Estimates for ideal, clean interfaces

Q: What does surrogate r²SCAN+rVV10 give for P6/mmm ScB2(0001) on P4/mmm TiAl(001)?
A: The interfacial work of separation is 7.6 J m-2.

Q: What does surrogate r²SCAN+rVV10 give for ZnSe (110) with a TaN (10-11) (P-6m2) overlayer (remark: this method failed a lab check: work of separation)?
A: The interfacial work of separation is 2.4 J m-2.

Q: What does surrogate r²SCAN+rVV10 give for hexagonal MoTe2 (0001) with a NdCd (111) overlayer (remark: this method failed a lab check: work of separation)?
A: The interfacial work of separation is 1.1 J m-2.

Task: estimate the surrogate r²SCAN+rVV10 result for RbTbS2 (10-14) with a ZrSiSe (001) overlayer (remark: this method failed a lab check: work of separation).
Answer: interfacial work of separation 0.3 J m-2

Task: estimate the surrogate r²SCAN+rVV10 result for MnGa (001) with a Pt2Si (100) overlayer.
Answer: interfacial work of separation 3.7 J m-2

Task: estimate the surrogate r²SCAN+rVV10 result for Al4CO4 (110) with a LuRh2 (111) overlayer (remark: this method failed a lab check: work of separation).
Answer: interfacial work of separation 2.2 J m-2

Q: What does surrogate r²SCAN+rVV10 give for Rh(111) on V2C(111) (ζ-Fe2N structure) (remark: this method has passed no lab check, and failed one on pairs that react)?
A: The interfacial work of separation is 4.7 J m-2.

Task: estimate the surrogate r²SCAN+rVV10 result for Nb3Ge (111) with a Ru (0001) overlayer.
Answer: interfacial work of separation 4.5 J m-2

Task: estimate the surrogate r²SCAN+rVV10 result for the interface between Bi (0001) and NbC (110) (remark: this method has passed no lab check, and failed one on pairs that react).
Answer: interfacial work of separation 1.2 J m-2

Q: What does surrogate r²SCAN+rVV10 give for SrN6 (011) with a TbAs (100) overlayer (remark: this method failed a lab check: work of separation)?
A: The interfacial work of separation is 0.5 J m-2.

Q: What does surrogate r²SCAN+rVV10 give for Fm-3m SrS(100) on P4/nmm TmOI(001)?
A: The interfacial work of separation is 0.3 J m-2.

Task: estimate the surrogate r²SCAN+rVV10 result for Gd2Ti2O7 (100) with a TbZn (100) overlayer (remark: this method failed a lab check: work of separation).
Answer: interfacial work of separation 2.1 J m-2

Q: What does surrogate r²SCAN+rVV10 give for hexagonal Co (0001) with a Ti2AlN (0001) overlayer?
A: The interfacial work of separation is 5.3 J m-2.

Q: What does surrogate r²SCAN+rVV10 give for ScRh3 (100) with a HoS (100) overlayer?
A: The interfacial work of separation is 3.1 J m-2.

Task: estimate the surrogate r²SCAN+rVV10 result for Im-3m Ta(110) on Pnma SrSnO3(001) (remark: this method failed a lab check: work of separation).
Answer: interfacial work of separation 4.2 J m-2

Q: What does surrogate r²SCAN+rVV10 give for Hf (10-11) with an Al (100) overlayer?
A: The interfacial work of separation is 3.4 J m-2.

Task: estimate the surrogate r²SCAN+rVV10 result for Co2B (110) with an A15 W (100) overlayer.
Answer: interfacial work of separation 5.7 J m-2

Q: What does surrogate r²SCAN+rVV10 give for Li2Te (111) with a SrSi6N8 (010) overlayer?
A: The interfacial work of separation is 0.7 J m-2.

Task: estimate the surrogate r²SCAN+rVV10 result for InTaO4 (010) with an AgCuS (010) overlayer.
Answer: interfacial work of separation 0.7 J m-2

Task: estimate the surrogate r²SCAN+rVV10 result for ZnO2H2 (010) with an Ag2BaSnSe4 (010) overlayer.
Answer: interfacial work of separation 0.8 J m-2

Task: estimate the surrogate r²SCAN+rVV10 result for Ti3Al (0001) with a Ba2Nb5O9 (001) overlayer.
Answer: interfacial work of separation 2.3 J m-2

Q: What does surrogate r²SCAN+rVV10 give for PdSe2 (001) with a SrF2 (110) overlayer?
A: The interfacial work of separation is 0.3 J m-2.

Q: What does surrogate r²SCAN+rVV10 give for rhombohedral LaAlO3 (11-20) with an AlO2H (100) overlayer?
A: The interfacial work of separation is 1.3 J m-2.

Q: What does surrogate r²SCAN+rVV10 give for MgAl2C2 (0001) with a LaH2 (111) overlayer (remark: this method failed a lab check: work of separation)?
A: The interfacial work of separation is 1 J m-2.

Task: estimate the surrogate r²SCAN+rVV10 result for LaZn5 (10-10) with a Ti (10-10) overlayer.
Answer: interfacial work of separation 3.4 J m-2

Q: What does surrogate r²SCAN+rVV10 give for SrF2 (110) with a ZrRh3 (110) overlayer (remark: this method failed a lab check: work of separation)?
A: The interfacial work of separation is 1.4 J m-2.

Task: estimate the surrogate r²SCAN+rVV10 result for Zr3Te (101) with a Sn (101) overlayer.
Answer: interfacial work of separation 2.2 J m-2

Q: What does surrogate r²SCAN+rVV10 give for GaSb (110) with a TiW (100) [bcc (100)] overlayer (remark: this method failed a lab check: work of separation)?
A: The interfacial work of separation is 2.7 J m-2.

Q: What does surrogate r²SCAN+rVV10 give for Sb2Te3 (0001) with a Mo (111) overlayer (remark: this method failed a lab check: work of separation)?
A: The interfacial work of separation is 2.3 J m-2.

Q: What does surrogate r²SCAN+rVV10 give for zinc-blende BN (110) with a Ta6S (100) overlayer (remark: this method failed a lab check: work of separation)?
A: The interfacial work of separation is 2.2 J m-2.

Q: What does surrogate r²SCAN+rVV10 give for monoclinic MoO2 (010) with a SrPd2 (111) overlayer?
A: The interfacial work of separation is 2 J m-2.

Task: estimate the surrogate r²SCAN+rVV10 result for Mo2GaC (10-12) with a Mo (110) overlayer.
Answer: interfacial work of separation 4.5 J m-2